# Estimates from a network trained on simulations for materials that may not exist (not first-principles results)

We ran ML-DFT (r2SCAN) on PdRb2O2 in #71 and found that its elastic constant (C66) is 23.0 GPa. When AgCu4Sm in #216 is calculated with ML-DFT (r2SCAN), the elastic constant (C66) is 41.0 GPa. When Cu2SbAlTe4 in #121 is calculated with ML-DFT (r2SCAN), the elastic constant (C66) is 15.3 GPa. When VMnNi6 in P4/mmm is calculated with ML-DFT (r2SCAN), the elastic constant (C66) is 146.2 GPa. When Zn4AgTh5 in #123 is calculated with ML-DFT (r2SCAN), the elastic constant (C66) is 48.6 GPa. When SnMg2YN in #123 is calculated with ML-DFT (r2SCAN), the elastic constant (C66) is 82.9 GPa. We ran ML-r²SCAN+rVV10 on C7H13Y3 in P212121 and found that its elastic constant (C66) is 20.0 GPa. We ran ML-DFT (r2SCAN) on MgWPdZr in #119 and found that its elastic constant (C66) is 66.0 GPa.